1. In0.125Ga0.875As0.0625Sb0.9375/AlSb on InAs0.9375Sb0.0625(001): ML-HSE06+SOC (remark: this method failed a lab check) conduction-band offset (AlSb minus In0.125Ga0.875As0.0625Sb0.9375) 0.6 eV
2. Zn0.4375Hg0.5625Te/Ga0.125In0.875P on GaAs(001): ML-HSE06+SOC (remark: this method failed a lab check) conduction-band offset (In0.875Ga0.125P minus Hg0.5625Zn0.4375Te) 0.1 eV
3. Ga0.9375Al0.0625As/MgS on In0.9625Ga0.0375P(001): ML-HSE06+SOC (remark: this method failed a lab check) conduction-band offset (MgS minus Al0.0625Ga0.9375As) 0.8 eV
4. AlAs0.5625P0.4375/ZnS0.6875Te0.3125 on GaAs(110): ML-HSE06+SOC (remark: this method failed a lab check) conduction-band offset (ZnS0.6875Te0.3125 minus AlAs0.5625P0.4375) 0.0 eV